Sr<sub>2</sub>LuWO<sub>6</sub>(001) (C2/m, #12), from the bulk band edges by ML-HSE => ionization potential 2.45 eV
SrMg(CO<sub>3</sub>)<sub>2</sub>(0001) (R-3m, #166), from the bulk band edges by ML-HSE => ionization potential 5.38 eV
distrontium germanide(101) (Pnma, #62), from the bulk band edges by ML-r²SCAN => ionization potential 2.77 eV
Pr<sub>6</sub>Si<sub>4</sub>S<sub>17</sub>(010) (P-1, #2), from the bulk band edges by ML-r²SCAN (remark: 4f levels left out) => ionization potential 6.01 eV
BaCaZnF6 (Imma), (211) surface, from the bulk band edges by ML-HSE => ionization potential 8.34 eV
SrGe<sub>4</sub>S<sub>5</sub>(112) (Immm, #71), from the bulk band edges by ML-r2SCAN+rVV10 => ionization potential 4.18 eV
BaPd<sub>2</sub>F<sub>6</sub>(11-21) (P-31m, #162), from the bulk band edges by ML-HSE => ionization potential 7.29 eV
SrTiGeO<sub>5</sub>(11-1) (C2/c, #15), from the bulk band edges by ML-r²SCAN => ionization potential 7.06 eV
C<sub>6</sub>H<sub>8</sub>RhO<sub>4</sub>(11-1) (C2/c, #15), from the bulk band edges by ML-HSE => ionization potential 6.15 eV
GdW<sub>2</sub>O<sub>6</sub>N(201) (Pa-3, #205), from the bulk band edges by ML-r²SCAN => ionization potential 7.88 eV
ordered Mg<sub>0.5</sub>Zn<sub>0.5</sub>Te(101) (I-42d, #122), from the bulk band edges by ML-HSE => ionization potential 6.17 eV
Zr<sub>2</sub>MnO<sub>6</sub>(100) (P-1, #2), from the bulk band edges by ML-r2SCAN+rVV10 => ionization potential 7.30 eV
SrSe (Cmcm), (001) surface, from the bulk band edges by ML-r2SCAN+rVV10 => ionization potential 4.73 eV
Tb<sub>2</sub>Hf<sub>2</sub>O<sub>5</sub>S<sub>2</sub>(001) (I4/mmm, #139), from the bulk band edges by ML-r²SCAN (remark: 4f levels left out) => ionization potential 6.73 eV
SrFe<sub>2</sub>(PO<sub>4</sub>)<sub>2</sub>(02-1) (P-1, #2), from the bulk band edges by ML-r2SCAN+U => ionization potential 5.57 eV
lithium metaborate(201) (P4<sub>1</sub>2<sub>1</sub>2, #92), from the bulk band edges by ML-HSE => ionization potential 8.07 eV
Ba<sub>2</sub>LaWO<sub>6</sub>(131) (C2/m, #12), from the bulk band edges by ML-r2SCAN+U => ionization potential 3.25 eV
Hg<sub>2</sub>Cd<sub>2</sub>ZnTe<sub>5</sub>(100) (I-4m2, #119), from the bulk band edges by ML-r2SCAN+rVV10 => ionization potential 5.18 eV
sodium trioxovanadate(V) (Pbcm, #57), (010) facet, from the bulk band edges by ML-r²SCAN => ionization potential 7.55 eV
B2S3 (P21/c), (102) surface, from the bulk band edges by ML-HSE => ionization potential 7.03 eV
Na<sub>2</sub>ScO(P<sub>2</sub>O<sub>7</sub>) (P2<sub>1</sub>/c, #14), (11-1) facet, from the bulk band edges by ML-r2SCAN+U => ionization potential 7.07 eV
titanyl nitrate(210) (Pnma, #62), from the bulk band edges by ML-r2SCAN+rVV10 => ionization potential 8.48 eV
InMo(BO3)2 (C2/c), (110) surface, from the bulk band edges by ML-r²SCAN => ionization potential 6.20 eV
K8SrFe2Te6Se (P-1), (111) surface, from the bulk band edges by ML-r2SCAN+rVV10 => ionization potential 3.13 eV
Ge5S6 (C2/m), (31-2) surface, from the bulk band edges by ML-r²SCAN => ionization potential 5.24 eV
Li<sub>3</sub>AuS<sub>2</sub>(121) (Ibam, #72), from the bulk band edges by ML-r²SCAN => ionization potential 4.66 eV
NaSbO<sub>2</sub>(OH)<sub>2</sub>(20-1) (C2/m, #12), from the bulk band edges by ML-r2SCAN+rVV10 => ionization potential 6.78 eV
strontia(210) (Fm-3m, #225), from the bulk band edges by ML-HSE => ionization potential 4.55 eV
LiCuGa<sub>2</sub>O<sub>4</sub>(10-10) (P-3m1, #164), from the bulk band edges by ML-r²SCAN => ionization potential 5.07 eV
Ti<sub>12</sub>O<sub>25</sub>(001) (C2/m, #12), from the bulk band edges by ML-r²SCAN => ionization potential 6.92 eV
cesium tetrafluoroarsenate(III) (Pbam, #55), (110) facet, from the bulk band edges by ML-HSE => ionization potential 7.45 eV
MnGeF<sub>4</sub>(100) (Pmn2<sub>1</sub>, #31), from the bulk band edges by ML-HSE => ionization potential 7.33 eV